Machine-learning estimates, not calculations

zinc-blende GaAs (F-43m), C on Ga's site next to interstitial Ga / ML-predicted HSE06 / binding energy (positive if they attract) (Fermi level at the conduction band's bottom): 2.42 eV
α-aluminium oxide, vanadium interstitial neighboring a Zr atom occupying an Al lattice site / ML-predicted hybrid DFT (HSE06) / binding energy for Zr$_{Al}$[0] + vanadium$_{i}$[0] → (Zr$_{Al}$-vanadium$_{i}$)[0] (positive means attraction): 1.67 eV